Estimates for ideal, clean interfaces

formula & theory & remark & ideal work of separation [J/m^2] \\
\hline
Ga (010) on baddeleyite-structured HfO$_2$ (001) & surrogate r²SCAN+rVV10 & this method failed a lab check: a work of adhesion's change between two substrates & 1.09 \\
Cu (001) on NiSi (111) & surrogate r²SCAN+rVV10 & this method has passed no lab check, and failed one on pairs that react & 3.09 \\
Fe$_4$N (100) (Pm$\bar{3}$m) on top of LaRu$_2$ (110) (Fd$\bar{3}$m) & surrogate r²SCAN+rVV10 & - & 4.42 \\
LaZn$_5$ (10$\bar{1}$0) (P6/mmm) on top of ThN (111) (Fm$\bar{3}$m) & surrogate r²SCAN+rVV10 & - & 2.52 \\
Y$_2$BiO$_2$ (001) (I4/mmm) on top of In (101) (I4/mmm) & surrogate r²SCAN+rVV10 & - & 1.99 \\
Sr (111) on KMgF$_3$ (110) & surrogate r²SCAN+rVV10 & this method failed a lab check: a work of adhesion's change between two substrates & 0.54 \\
TiH$_2$ (112) (I4/mmm) on top of CaZnF$_4$ (001) (I4$_1$/a) & surrogate r²SCAN+rVV10 & this method failed a lab check: work of separation & 1.06 \\
Tl (0001) on Na$_2$O (110) & surrogate r²SCAN+rVV10 & this method failed a lab check: a work of adhesion's change between two substrates & 0.81 \\
Ti$_2$O$_3$ (11$\bar{2}$0) (R$\bar{3}$c) on top of Y$_4$C$_5$ (010) (Pbam) & surrogate r²SCAN+rVV10 & - & 2.02 \\
BaMoO$_3$ (100) (Pm$\bar{3}$m) on top of WSi$_2$ (001) (I4/mmm) & surrogate r²SCAN+rVV10 & - & 2.19 \\
LuPd (111) (Pm$\bar{3}$m) on top of PrMg (111) (Pm$\bar{3}$m) & surrogate r²SCAN+rVV10 & - & 2.23 \\
Mo (110) on MgSiN$_2$ (100) & surrogate r²SCAN+rVV10 & this method failed its lab check & 2.54 \\
MnPt (001) (P4/mmm) on top of Ca$_3$WO$_6$ (001) (P2$_1$/c) & surrogate r²SCAN+rVV10 & this method failed a lab check: work of separation & 1.91 \\
MgB$_2$ (0001) (P6/mmm) on top of ScB$_2$ (0001) (P6/mmm) & surrogate r²SCAN+rVV10 & - & 7.18 \\
ScPt$_3$ (110) (Pm$\bar{3}$m) on top of Pt (110) (Fm$\bar{3}$m) & surrogate r²SCAN+rVV10 & - & 5.23 \\
Fm-3m ThGe(100) on Fm-3m Al(110) & surrogate r²SCAN+rVV10 & - & 1.59 \\